Estimates from a network trained on simulations for real and hypothetical materials.

KNa₂NpO₄(010) in Fmmm, orthorhombic, from the bulk band edges by ML-r2SCAN+rVV10 => ionization potential 2.91 eV
AgNiF₅(101) in C2/c, monoclinic, from the bulk band edges by ML-r2SCAN+U => ionization potential 8.56 eV
Ba₉O₄Cl₁₀(001) in P4/n, tetragonal, from the bulk band edges by ML-hybrid DFT (HSE06) => ionization potential 5.98 eV
Ba₂SiS₄(10-1) in P2₁/m, monoclinic, from the bulk band edges by ML-DFT (r2SCAN) => ionization potential 4.58 eV
CuInSiS₄(100) in I-4, tetragonal, from the bulk band edges by ML-DFT (r2SCAN) => ionization potential 6.40 eV
Ca₃VZn₄SnW₃F₂₄(10-12) in P-31c, trigonal, from the bulk band edges by ML-hybrid DFT (HSE06) => ionization potential 4.70 eV
TlLaTe₂O₈(112) in P4/nnc, tetragonal, from the bulk band edges by ML-DFT (r2SCAN) => ionization potential 6.78 eV
Gd3Si2S8Br in C2/c, (110) surface, from the bulk band edges by ML-r2SCAN+rVV10 => ionization potential 6.88 eV
AgZn₂InS₄(101) in I-42m, tetragonal, from the bulk band edges by ML-hybrid DFT (HSE06) => ionization potential 6.50 eV
Li₃Tc₂O₈F(021) in Pnma, orthorhombic, from the bulk band edges by ML-hybrid DFT (HSE06) => ionization potential 9.34 eV
SrMgZnF₆(10-12) in P-31c, trigonal, from the bulk band edges by ML-DFT (r2SCAN) => ionization potential 8.58 eV
C₇H₁₀O₄S₂(010) in Cc, monoclinic, from the bulk band edges by ML-hybrid DFT (HSE06) => ionization potential 6.21 eV